Machine-learning estimates, not calculations

Crystal; Symmetry; System; Theory; Remark; Transition level ε(3+/2+) measured from the VBM [eV]
monoclinic HfO2; No. 14; W_Hf-Li_i pair; estimated HSE06; shallow levels aren't counted; 2.63